Machine-learning estimates, not calculations

We ran surrogate hybrid DFT (HSE06) on the (Te_O–Ni_i) defect complex in sapphire (aluminum(III) oxide) and found that its E_b (positive = bound) for Te_O^{3+} + Ni_i^{3+} -> (Te_O–Ni_i)^{6+} is -1.96 eV.
When the (Li_Zr–Mo_Zr) defect complex in m-zirconium(IV) oxide is calculated with estimated hybrid DFT (HSE06), the E_b (positive = bound) for Li_Zr^{3-} + Mo_Zr^{-} -> (Li_Zr–Mo_Zr)^{4-} is -0.43 eV.
We ran ML-hybrid DFT (HSE06) on the (Te_O–Y_Ti) defect complex in anatase (titanium(IV) oxide) and found that its E_b (positive = bound) for Te_O^{6+} + Y_Ti^{-} -> (Te_O–Y_Ti)^{5+} is 0.81 eV.
When the (As_Si–Co_i) defect complex in 4H-carborundum is calculated with ML-estimated hybrid DFT (HSE06), the E_b (positive = bound) for neutral pair from neutral constituents is 0.79 eV.
When the (F_O–Nb_Hf) defect complex in monoclinic hafnium(IV) oxide is calculated with ML-predicted hybrid DFT (HSE06), the E_b (positive = bound) for F_O^{+} + Nb_Hf^{0} -> (F_O–Nb_Hf)^{+} is 0.04 eV.
When La on Ga's site next to Y on Ga's site in wurtzite GaN (space group P63mc) is calculated with estimated hybrid DFT (HSE06), the E_b (positive = bound) for neutral pair from neutral constituents is -0.05 eV.
When the (Au_Si–Co_i) defect complex in elemental silicon is calculated with ML-predicted hybrid DFT (HSE06), the E_b (positive = bound) for Au_Si^{-} + Co_i^{+} -> (Au_Si–Co_i)^{0} is 1.04 eV.
We ran surrogate hybrid DFT (HSE06) on the (S_As–Li_i) defect complex in gallium monoarsenide and found that its E_b (positive = bound) for Fermi energy at the valence band edge is -0.44 eV.